These calculated values have been blurred a little, so none is exact

With approximate DFT-HSE06, we obtain for the Hf$_\text{Al}$–Hf$_\text{Al}$ complex in rhombohedral LAO (R$\bar{3}$c) (remark: the host may rearrange around Hf_Al–Hf_Al(0)) an ε(+2/0) − E$_{v}$ of 4.89 eV.
Calculations on the Cd$_\text{Ga}$–Va$_\text{Ga}$ complex in gallium(III) nitride with approximate DFT-HSE06 (remark: Cd_Ga–v_Ga(-4) may not be converged; Cd_Ga–v_Ga can rearrange into a lower defect) yield an ε(-3/-4) − E$_{v}$ of 3.79 eV.
With approximate DFT-HSE06, we obtain for the Ca$_\text{Al}$–Zr$_\text{Al}$ complex in aluminum nitride an ε(+2/+1) − E$_{v}$ of -0.22 eV.
Calculations on the W$_\text{Hf}$–Y$_\text{Zr}$ complex in ordered Hf$_{0.5}$Zr$_{0.5}$O$_{2}$ (Pc) (ordered alloy structure) with approximate DFT-HSE06 (remark: some electrons of W_Hf–Y_Zr(-4) may be the host's own) yield an ε(-3/-4) − E$_{v}$ of 5.17 eV.
With approximate DFT-HSE06, we obtain for Va$_\text{N}$ in hexagonal boron nitride an ε(+1/0) − E$_{v}$ of 3.88 eV.
With approximate DFT-HSE06, we obtain for the Va$_\text{O}$–H$_\text{i}$ complex in cubic scandia (Ia$\bar{3}$) (remark: at or just beyond a band edge in HSE06) an ε(-1/-2) − E$_{v}$ of 6.21 eV.
Calculations on the Va$_\text{O}$–Va$_\text{O}$ complex in monoclinic hafnia with approximate DFT-HSE06 yield an ε(+3/+2) − E$_{v}$ of 3.48 eV.
Calculations on the Ge$_\text{Al}$–La$_\text{Al}$ complex in α-aluminum oxide (R$\bar{3}$c) with approximate DFT-HSE06 yield an ε(+2/+1) − E$_{v}$ of 0.15 eV.
With approximate DFT-HSE06, we obtain for the N$_\text{Te}$–Va$_\text{Zn}$ complex in zinc telluride (remark: N_Te–v_Zn(+2) can rearrange into a lower defect; the host may rearrange around N_Te–v_Zn(+2); N_Te–v_Zn(+1) can rearrange into a lower defect; the host may rearrange around N_Te–v_Zn(+1); N_Te–v_Zn can rearrange into a lower defect) an ε(+2/+1) − E$_{v}$ of -0.27 eV.
With approximate DFT-HSE06, we obtain for N on O's site next to Si on Ge's site in alpha-quartz GeO2 (P3121) an ε(+1/0) − E$_{v}$ of 1.05 eV.
Calculations on the Cl$_\text{O}$–Hf$_\text{Zr}$ complex in baddeleyite (zirconium dioxide) with approximate DFT-HSE06 yield an ε(0/-1) − E$_{v}$ of 4.73 eV.
Calculations on C on N's site next to Mg on Si's site in beta-Si3N4 (P63/m) with approximate DFT-HSE06 (remark: C_N–Mg_Si can rearrange into a lower defect) yield an ε(+1/0) − E$_{v}$ of 0.51 eV.
Calculations on the Ti$_\text{Mg}$–Va$_\text{O}$ complex in magnesia with approximate DFT-HSE06 yield an ε(+3/+2) − E$_{v}$ of 2.58 eV.
Calculations on the Ga$_\text{Si}$–Te$_\text{Si}$ complex in silicon with approximate DFT-HSE06 yield an ε(+1/0) − E$_{v}$ of 1.23 eV.
With approximate DFT-HSE06, we obtain for P on Se's site next to a vacancy of W in 2H-WSe2 (P63/mmc) (remark: P_Se–v_W can rearrange into a lower defect) an ε(-1/-2) − E$_{v}$ of 0.72 eV.
Calculations on the Hf$_\text{Si}$–Na$_\text{i}$ complex in α-quartz silicon dioxide with approximate DFT-HSE06 (remark: the host may rearrange around Hf_Si–Na_i(-1)) yield an ε(+1/-1) − E$_{v}$ of 6.21 eV.